Estimated by a model fitted to DFT

1. C15 MgCu2(100) on orthorhombic BaCl2(100): ML-r2SCAN+rVV10 (remark: this method failed a lab check: work of separation) ideal work of separation 0.59 J m-2
2. fcc Al(111) on monoclinic Pd7Se2(001): ML-r2SCAN+rVV10 ideal work of separation 3.31 J m-2
3. Fd-3m LiZn(111) on Pna21 MgSiN2(010): ML-r2SCAN+rVV10 (remark: this method failed a lab check: work of separation) ideal work of separation 1.34 J m-2
4. hexagonal Tc(10-11) on orthorhombic SrSn(111): ML-r2SCAN+rVV10 ideal work of separation 2.61 J m-2
5. Fm-3m TiC(100) on Fm-3m Ca(110): ML-r2SCAN+rVV10 ideal work of separation 1.44 J m-2
6. TaN(11-20) [P-62m] on tetragonal LaCuOSe(100): ML-r2SCAN+rVV10 (remark: this method failed a lab check: work of separation) ideal work of separation 0.94 J m-2
7. P63/mmc Be(0001) on Pm-3m Ni3Ge(110): ML-r2SCAN+rVV10 ideal work of separation 4.34 J m-2
8. P21/m Ir4Si5(100) on Im-3m Na(110): ML-r2SCAN+rVV10 ideal work of separation 1.57 J m-2
9. cubic TaC(100) on Chevrel-phase Mo3Te4(10-11): ML-r2SCAN+rVV10 ideal work of separation 1.07 J m-2
10. Pb(001)/GaN(10−10) interface: ML-r2SCAN+rVV10 (remark: this method failed its lab check) ideal work of separation 0.91 J m-2
11. fluorite-type PrH2(110) on cubic MgTe2(110): ML-r2SCAN+rVV10 (remark: this method failed a lab check: work of separation) ideal work of separation 1.59 J m-2
12. Fm-3m Ag(100) on Cmc21 Rb2Se3(110): ML-r2SCAN+rVV10 (remark: this method failed a lab check: work of separation) ideal work of separation 0.7 J m-2
13. hexagonal AlB2(10-12) on tetragonal AlInAs2(001) [zincblende (100)]: ML-r2SCAN+rVV10 (remark: this method failed a lab check: work of separation) ideal work of separation 1.62 J m-2
14. rhombohedral NiS(02-21) on tetragonal PrSF(001): ML-r2SCAN+rVV10 (remark: this method failed a lab check: work of separation) ideal work of separation 0.77 J m-2
15. P-3m1 SrMg2Sb2(0001) on P-3m1 HfS2(0001): ML-r2SCAN+rVV10 ideal work of separation 0.44 J m-2
16. tetragonal Sn(101) on monoclinic Nb2O5(100): ML-r2SCAN+rVV10 (remark: this method failed a lab check: work of separation) ideal work of separation 0.5 J m-2
17. α-SnWO4(010) on cubic Rb2Se(111): ML-r2SCAN+rVV10 ideal work of separation 0.65 J m-2
18. TiN(001)/Mg-terminated KMgF3(001) interface: ML-r2SCAN+rVV10 (remark: this method failed a lab check: a work of adhesion's change between two substrates) ideal work of separation 0.58 J m-2
19. fluorite-type PtIn2(111) on rhombohedral NiCl2(0001): ML-r2SCAN+rVV10 (remark: this method failed a lab check: work of separation) ideal work of separation 0.31 J m-2
20. P6/mmm YGa2(0001) on P-62m Pd2Si(0001): ML-r2SCAN+rVV10 ideal work of separation 2.87 J m-2
21. cubic LuRh2(100) on cubic ZrIr3(100): ML-r2SCAN+rVV10 ideal work of separation 4.39 J m-2
22. tetragonal WB(001) on rutile CoF2(100): ML-r2SCAN+rVV10 (remark: this method failed a lab check: work of separation) ideal work of separation 1.34 J m-2
23. orthorhombic LaAsTe(001) on orthorhombic SrHfO3(010): ML-r2SCAN+rVV10 ideal work of separation 1.44 J m-2
24. cubic V3Si(111) on rhombohedral Bi3Se4(0001): ML-r2SCAN+rVV10 ideal work of separation 3.16 J m-2
25. L12 NbIr3(100) on fcc Rh(110): ML-r2SCAN+rVV10 ideal work of separation 5.39 J m-2
26. tetragonal FePt(101) on rhombohedral Ba2PCl(0001): ML-r2SCAN+rVV10 (remark: this method failed a lab check: work of separation) ideal work of separation 0.7 J m-2
27. tetragonal NbAs(103) on tetragonal Sn(101): ML-r2SCAN+rVV10 ideal work of separation 1.19 J m-2
28. Sc(0001)/LaGaO3(010) interface: ML-r2SCAN+rVV10 (remark: this method failed a lab check: a work of adhesion's change between two substrates) ideal work of separation 4.84 J m-2
29. P63/mmc Pm(0001) on P-3m1 SrZn2P2(0001): ML-r2SCAN+rVV10 (remark: this method failed a lab check: work of separation) ideal work of separation 2.19 J m-2
30. bcc Mo(111) on WC-type ZrTe(10-10): ML-r2SCAN+rVV10 ideal work of separation 2.1 J m-2
31. hexagonal Ti2GaC(0001) on hexagonal NiAs(10-11): ML-r2SCAN+rVV10 ideal work of separation 4.52 J m-2
32. fcc Ag(111) on spinel ZnCr2O4(100): ML-r2SCAN+rVV10 (remark: this method failed a lab check: work of separation) ideal work of separation 1.24 J m-2